Estimates, from a fitted model

Re: ML-estimated bulk modulus B of NaCa0.3Sr0.7AlF6
It's 61 GPa. Re: ML-estimated bulk modulus B of LaRu4In12
It's 125 GPa. Re: ML-estimated bulk modulus B of Nd2Ge2O7 (Fd-3m)
It's 219 GPa.